Neural-network predictions for known or invented materials (not first-principles results).

triclinic Mg8Ga4Pd3Au9 in #1 / ML-r²SCAN / resistivity ρ at 300 K 16 μΩ cm
hexagonal Er3CuAl3Ge2 in #189 / ML-r²SCAN / resistivity ρ at 300 K 36 μΩ cm
cubic Pt6CuSi in #225 / ML-PBEsol + SOC / resistivity ρ at 300 K 33 μΩ cm
tetragonal TiBa in #129 / ML-r²SCAN / resistivity ρ at 300 K 58 μΩ cm